However they are worded, all statements below give machine-learned estimates of the named method's results, not calculations or measurements. Some random noise has been added.

If you need the association energy for neutral pair from neutral constituents (positive means attraction) for the La–Sc complex (La_B–Sc_B) in cubic boron nitride (BN) (F-43m, cubic), surrogate HSE06 gives 0.1 eV.
Within surrogate HSE06, the binding energy E_b for neutral defects (> 0 is attractive) for Li in an interstitial position neighboring Nb in an interstitial position in C (No. 227) comes to 3.2 eV.
Method: surrogate HSE06; property: binding energy (positive if they attract) (between neutral defects); structure: the V_Si–Ag_Si center in 4H-SiC (No. 186); value: 0.5 eV.
We consider the vanadium interstitial paired with Sb at the B position in c-boron nitride, for which the surrogate HSE06 binding energy of the complex (energy released on pairing) for neutral pair from neutral constituents is about 0.93 eV.
Surrogate HSE06 | C on B's site next to interstitial Pt in cubic BAs (F-43m) | binding energy (positive if they attract) (between neutral defects) | about 0.5 eV
Density functional theory with surrogate HSE06 puts the association energy (positive = bound) for neutral defects for a nearest-neighbor Na_Zr–Ge_Zr pair in baddeleyite (ZrO2) at about -0.47 eV.
Estimated binding energy (positive if they attract) (between neutral defects) for an indium atom occupying a zirconium lattice site neighboring a fluorine atom occupying an oxygen lattice site in monoclinic ordered Hf0.5Zr0.5O2 (Pc, modeled as an ordered alloy) (surrogate HSE06): 4.5 eV.
With exchange and correlation described by surrogate HSE06, the binding energy of the complex (positive means attraction) for neutral pair from neutral constituents for an O monovacancy neighboring a Zn interstitial (V_O–Zn_i) in baddeleyite (zirconium oxide) is 1.2 eV.
